| compound | symmetry | functional | bulk modulus [GPa] |
|---|---|---|---|
| Ba2S7Al | P-4m2, tetragonal | ML-r2SCAN | 34.5 |